Estimates, from a fitted model

Columns: ML-estimated energy of formation [eV atom⁻¹]; ML-estimated average atomic volume [Å³ per atom]; ML-estimated compression modulus [GPa]
Ta3Al is -0.16 17.4 200
Cd2N6 is 0.53 14.7 39
LuSbO4 is -2.7 12.2 170
Mg2SnSe1.2S2.8 is -1.1 23 48
KBeN is -0.70 15.3 53
Hg0.41Mg0.59O is -2.0 12.2 100
Tl2SrSnS4 is -0.9 27 27
NaO2BrF2 is -1.1 15.4 22
BrC is 0.10 21 12
PtCO3 is -1.0 11.9 65
Ce3Zr4 is -0.09 28 47
Ag7O is -0.09 16.4 100
ErFeBr5 is -1.5 30 19
S2GeH4O10 is -1.4 10.4 33
LiNdF4 is -4.0 12.5 78
KGa3F10 is -3.0 12.7 53